Properties predicted by machine learning for possibly hypothetical materials.

cubic PdSb2(100)/cubic ThNiSn(100) Schottky contact by ML-r2SCAN+rVV10 with HSE06 band edges (remark: this method failed a lab check) => electron Schottky barrier -0.01 eV
trigonal PtSe2(0001)/rhombohedral IrF3(0001) Schottky contact by ML-r2SCAN+rVV10 with HSE06 band edges (remark: this method failed a lab check) => electron Schottky barrier 2.23 eV
hexagonal La(0001)/rhombohedral Sr3V2O8(0001) Schottky contact by ML-r2SCAN+rVV10 with HSE06 band edges (remark: this method failed a lab check) => electron Schottky barrier 0.52 eV
cubic K(110)/orthorhombic Sc2Te3(001) Schottky contact by ML-r2SCAN+rVV10 with HSE06 band edges (remark: this method failed a lab check) => electron Schottky barrier 0.05 eV
Pm-3m ErMg(110) on I4/mmm Ca4P2O(001) by ML-r2SCAN+rVV10 with HSE06 band edges (remark: this method failed a lab check; 4f levels left out) => electron Schottky barrier 0.07 eV
cubic Li(100)/SiO2(001) (P41212) Schottky contact by ML-r2SCAN+rVV10 with HSE06 band edges (remark: this method failed a lab check) => electron Schottky barrier 1.68 eV
tetragonal CoPt(100)/triclinic In4Sn3O12(001) Schottky contact by ML-r2SCAN+rVV10 with HSE06 band edges (remark: this method failed a lab check) => electron Schottky barrier -0.21 eV
cubic Pd(110)/cubic Si(110) Schottky contact, coincidence cell 4 by ML-r2SCAN+rVV10 with HSE06 band edges (remark: this method failed a lab check) => electron Schottky barrier 0.67 eV